formula & symmetry & theory & rigidity modulus [GPa] \\
\hline
orthorhombic zirconium silicide (ZrSi3) & Cmcm, #63 & ML-r²SCAN & 91 \\
rhombohedral scandium hafnium arsenide (Sc3Hf5As8) & R-3m, #166 & ML-r²SCAN & 71 \\
SrLaMg4 & Immm & ML-r²SCAN & 17 \\
trigonal KTh2TeSe2 & P-3m1, #164 & ML-r²SCAN & 22 \\